# Values estimated by a neural network for possibly hypothetical materials (not calculations)

When Co(0001) on top of GaN(10−10) is calculated with ML-r2SCAN+rVV10 with HSE06 band edges, the electron Schottky barrier is 1.33 eV.
When CdAu2SiS4 (space group I-42d) is calculated with ML-r2SCANh (remark: without LO-TO splitting), the highest-frequency Γ mode without LO–TO splitting is 532 cm-1.
We ran ML-r²SCAN on the a-HfO2/GaLa interface, with 7 O/nm² at the interface (remark: a learned potential made the glass) and found that its ideal work of separation with unrelaxed surfaces is 3.23 J/m2.
We ran ML-r²SCAN on the amorphous SiO2/HfO2 interface modified by an oxide layer of 75 at.% Ti and 25 at.% Tc on a cation basis (remark: a learned potential made the glass; this method failed a lab check; the HfO2 is largely crystalline) and found that its threshold voltage shift is -0.243 V.
We ran ML-GGA-PBEsol on the (021) face of orthorhombic Hf2Mn2H (space group Cmce) and found that its work function is 3.90 eV.
When Rb3Sb8Mg12 (space group C2/m) is calculated with ML-r2SCAN+rVV10, the shear modulus μ is 13.5 GPa.
We ran ML-r2SCAN with HSE06 band edges on the La_Ca defect in orthorhombic calcium hydride (space group Pnma) (at the allowed chemical potentials that minimize its formation energy) (remark: further charges may be stable) and found that its defect formation energy E^f for a mid-gap Fermi level is -0.49 eV.
We ran ML-r²SCAN on tetragonal Sr5Y8Zn4O21 (space group I4/m) (remark: without LO-TO splitting) and found that its highest-frequency Γ mode without LO–TO splitting is 610 cm-1.
We ran ML-r2SCAN+U on orthorhombic CdFe(AsO4)(OH) (space group Pnma) and found that its m_h is 11.7 m_0.
When a fcc Ag(100)/antifluorite Rh2P(100) stack is calculated with ML-r2SCAN+rVV10 (remark: this method failed a lab check), the W_sep is 3.14 J/m2.
We ran ML-r2SCAN with HSE06 band edges on the Zn_Li defect in tetragonal Li4UO5 (space group I4/m) (remark: further charges may be stable) and found that its transition level ε(+1/0) measured from the VBM is 2.87 eV.
We ran ML-r²SCAN on the a-HfSiO4/CaTl interface (remark: a learned potential made the glass) and found that its ideal work of separation with unrelaxed surfaces is 2.02 J/m2.
When amorphous Si59H41 at 1.683 g/cm³ is calculated with ML-r2SCAN+rVV10 (remark: a learned potential made the glass), the E-modulus is 42.3 GPa.
We ran ML-r²SCAN on the Te_Li + Li_Te antisite pair in cubic Li3NbTe4 (space group P-43m) (charge: 0) and found that its swap energy ΔE_swap for two nearby atoms is 2.96 eV.
When a-Ta–La–Nb–O (19.8 at.% Ta, 6.4 at.% La, 4.3 at.% Nb and 69.6 at.% O) is calculated with ML-r2SCAN+rVV10 (remark: a learned potential made the glass), the formation energy E_f is -3.18 eV atom⁻¹.
When rhombohedral Au6GaSn (space group R-3) is calculated with ML-r²SCAN, the estimated VBM–CBM gap is 0.00 eV.
We ran an ML model of the study of adsorption in HSE06 (starting from r2SCAN's structures) on the (001) face of orthorhombic MgRhP (space group Pnma) and found that its adsorption energy E_ads of N at the HSE06 level is 0.21 eV.
We ran ML-r2SCAN+rVV10 on the 1L BiOBr/TiC(100) interface and found that its work of separation without relaxation is 0.33 J/m2.
We ran ML-r²SCAN on the (100) face of tetragonal LaVFe6 (space group P4/mmm) and found that its surface energy γ is 1.66 J/m2.
We ran ML-r²SCAN on the neutral V_O defect in orthorhombic Zr6Ta2O17 (space group Ima2) (O-rich limit) and found that its defect formation energy is 5.65 eV.
We ran ML-RPBE on the (101) face of tetragonal ScMgZr2N (space group P4/mmm) and found that its ΔE_N (RPBE) is -2.80 eV.
We ran ML-r2SCAN+rVV10 on a-SbTeS (atomic ratio Sb:Te:S = 26:31:43) (remark: a learned potential made the glass) and found that its formation energy E_f is -0.06 eV atom⁻¹.
When tetragonal MgAl2Te4 (space group I-4) is calculated with ML-r²SCAN, the bulk modulus is 29.1 GPa.
When rhombohedral ordered Mg0.8Cd0.2Se (space group R3m) (temp. 300 K) is calculated with ML-r2SCAN+rVV10, the isotopically pure κ_ph is 9.6 W m⁻¹ K⁻¹.